Crystal, Symmetry, System, Functional, Em [eV]
cubic Mn₃FeN, #221, "migration of the Fe interstitial, path: the easiest", ML-r²SCAN on a learned potential's paths, 0.71